Estimates for ideal, clean interfaces

surrogate r2SCAN+rVV10 run on film of cubic LaZn(110) on monoclinic CuAl(10-1) finished: work of separation = 2.39 J/m²
surrogate r2SCAN+rVV10 run on film of cubic LaN(100) on orthorhombic Bi2O2S(011) finished: work of separation = 1.11 J/m²
surrogate r2SCAN+rVV10 run on NiAl(110) on KBr(001) (rock salt structure) (remark: this method failed a lab check: a work of adhesion's change between two substrates) finished: work of separation = 0.35 J/m²
surrogate r2SCAN+rVV10 run on Fd-3m YIr2(111) on P63/mmc Sm(0001) finished: work of separation = 3.23 J/m²
surrogate r2SCAN+rVV10 run on film of cubic TiW(111) [bcc (111)] on cubic BaF2(111) (remark: this method failed a lab check: work of separation) finished: work of separation = 1.56 J/m²
surrogate r2SCAN+rVV10 run on film of trigonal Ti2O(0001) on orthorhombic ThSe2(001) (remark: this method failed a lab check: work of separation) finished: work of separation = 2.63 J/m²
surrogate r2SCAN+rVV10 run on P6/mmm YB2(11-20) on Fm-3m Li2S(110) (remark: this method failed a lab check: work of separation) finished: work of separation = 1.37 J/m²
surrogate r2SCAN+rVV10 run on film of orthorhombic LaRh(010) on orthorhombic Ba5Sb4(100) (remark: this method failed a lab check: work of separation) finished: work of separation = 1.02 J/m²
surrogate r2SCAN+rVV10 run on P63/mmc Ti(10-11) on I4/mmm Y2BiO2(001) finished: work of separation = 3.22 J/m²
surrogate r2SCAN+rVV10 run on film of rhombohedral Sb(0001) on trigonal MgCl2(0001) (remark: this method failed a lab check: work of separation) finished: work of separation = 0.2 J/m²
surrogate r2SCAN+rVV10 run on film of tetragonal Ti5Si4(100) on cubic BAs(111)B (remark: this method failed a lab check: work of separation) finished: work of separation = 2.87 J/m²
surrogate r2SCAN+rVV10 run on Pm-3m KZnF3(110) on P21/c Ca3WO6(010) finished: work of separation = 1.87 J/m²